Properties predicted by machine learning for known or invented materials:

Crystal, Space group, Case, Functional, Result
MnPd4Au, C2/m, -, ML-r2SCAN meta-GGA, solar absorptance of an opaque sample 35 %
WMnRa2O6, Fm-3m, -, ML-r2SCAN meta-GGA, density-of-states mass of conduction electrons 4 m₀
Ru4Al5Sr9, P4/mmm, -, ML-r2SCAN meta-GGA, v_t 2.2 km s⁻¹
erbium orthoaluminate perovskite, -, -, "ML-r2SCAN, of the electrons alone, at long wavelengths", optical anisotropy Δn 0.03
Au4ScHf, P4/mmm, -, ML-r2SCAN meta-GGA, real part of the dielectric function at 633 nm 11
MnCs6Te4, P63mc, T = 300 K, ML-r2SCAN+rVV10, median mean free path (MFP) of heat-conducting phonons 15 nm
ZnIrMg2, Cmcm, -, ML-r2SCAN meta-GGA, position of the lowest plasmon resonance 14 eV
AgLa3SiTe7, P63, -, ML-r2SCAN+rVV10 shifted to the HSE06 gap, photon energy at which the direct absorption coefficient reaches 10 μm⁻¹ 2.4 eV
rutile RuO2(110) with a tetragonal ZrO2(001) overlayer, -, -, ML-r2SCAN+rVV10, minimum interfacial distance 2.0 angstrom
Zr9Li2S6, P-62m, -, ML-r2SCAN meta-GGA, lightness (L*) 76
BiNiF5, P-1, -, ML-r2SCAN+U, splitting between the top valence band and the next same-spin band 0.09 eV
RhFe3Cu2Ge4, P4mm, -, ML-r2SCAN meta-GGA, product of electrical resistivity ρ and carrier mean free path λ 25 ×10⁻¹⁶ Ω m²